# ML estimates for materials that may not exist

We ran ML-r²SCAN on Ru3FeSi4 [#146] and found that its elastic constant (C33) is 403 GPa.

We ran ML-r2SCAN+rVV10 on NF2 [#62] and found that its volume is 13.6 Å³/atom.

We ran ML-r2SCAN+rVV10 shifted to the HSE06 gap on C3H5ClBr2N4S [#15] and found that its refractive index at 589 nm is 1.96.

We ran ML-r2SCAN with HSE06 band edges on chlorine substituting for oxygen in Zn2SiO4 [#62] (defect formation energy minimized over growth conditions) (remark: further charges may be stable) and found that its formation energy with Fermi level at valence band top (charge -1) is 7.53 eV.

We ran ML-r2SCAN+rVV10 on ScCuSiSnP2 [#11] and found that its cohesive energy is 4.46 eV/atom.

When La6SbAs3Se2 [C2/m] is calculated with ML-r2SCAN+rVV10, the elastic constant (C44) is 64.1 GPa.

When C10H12I4O [P21] is calculated with ML-r2SCAN+rVV10 shifted to the HSE06 gap, the birefringence at 589 nm is 0.56.

When CuCr2As2 [#47] is calculated with ML-r2SCAN+rVV10, the states at Fermi level with spin-orbit coupling is 0.315 per eV per atom.